## Ta2B on AlGaN2(10-10)
ML-r²SCAN with HSE06 band edges results
remark: this method failed a lab check
n-SBH: 1.49 eV